Formula & Symmetry & Case & Functional & Remark & Result \\
\hline
Zr$_{3}$V$_{2}$N & Immm & (103) surface plane & ML-r²SCAN & - & surface energy 1.91 J/m2 \\
La$_{3}$AlGa$_{2}$Au$_{6}$ & Pnma & - & ML-r²SCAN & - & estimated band gap 0.00 eV \\
Ac$_{3}$SiBrO$_{6}$ & C2 & (20-1) surface plane & ML-r²SCAN & - & surface energy 0.80 J/m2 \\
junction between GaSb and GaAs$_{0.25}$P$_{0.5}$Sb$_{0.25}$ (substrate: In$_{0.0625}$Al$_{0.9375}$As(001)) & - & - & ML-HSE06 with spin–orbit coupling & this method failed a lab check & CBO (GaAs$_{0.25}$P$_{0.5}$Sb$_{0.25}$ − GaSb) 0.06 eV \\
V(O$_{2}$)F$_{3}$ & Cmcm & (001) surface plane & ML-r2SCAN+U+rVV10 & - & surface energy 0.14 J/m2 \\
Mg$_{2}$Ga$_{2}$PN$_{5}$ & Pca2$_{1}$ & - & ML-r2SCAN+rVV10 & - & effective mass (holes) 1.74 m₀ \\
Li$_{2}$HgSnSe$_{3}$S & Cm & (100) surface plane & ML-r2SCAN+rVV10 & - & surface energy 0.41 J/m2 \\
SmNbGe & P4/nmm & (001) surface plane & ML-r²SCAN & - & surface energy 0.77 J/m2 \\